# Estimates from a network trained on simulations

| Crystal | Space group | Functional | Effective mass of electrons [m_e] |
|---|---|---|---|
| monoclinic Ag<sub>2</sub>CsAsSe<sub>3</sub>S | Cm | ML-r2SCAN+rVV10 | 0.30 |
| tetragonal PuK<sub>2</sub>Ge<sub>4</sub>Cl<sub>12</sub> | I4mm | ML-r2SCAN+rVV10 | 16.6 |
| orthorhombic VCaN<sub>2</sub> | Cmce | ML-DFT-r2SCAN | 1.67 |
| orthorhombic ordered Sn<sub>0.5</sub>Si<sub>0.5</sub>OF<sub>2</sub> | Cmme | ML-r2SCAN+rVV10 | 0.60 |